These calculated values have been blurred a little, so none is exact.

For a film of cubic HoMg(111) on cubic Cs₂GeF₆(111) (remark: this method failed a lab check: a barrier's change between two metals on one substrate; 4f levels left out), we find the approximate r²SCAN+rVV10 with HSE06 band edges p-type SBH to be about 8.62 eV.
When crystalline Mo3WN4 on amorphous Al2O3 with 7 O/nm² between them (remark: a learned potential made the glass; doubtful) is treated with approximate r²SCAN with HSE06 band edges, the p-type SBH is about 3.46 eV.
If approximate r²SCAN with hybrid band edges is used for the interface between amorphous Ba₀.₈Nb₀.₂O₁.₁₁N₀.₁₂ and 4H-SiC (remark: a learned potential made the glass), the resulting valence-band offset ΔE_v (barrier for holes) is 1.6 eV.
For Si(111) with a MoSi₂ overlayer, with segregated Ti (remark: this method failed its lab check), we find the approximate r²SCAN with HSE06 band edges p-type SBH to be about 0.71 eV.
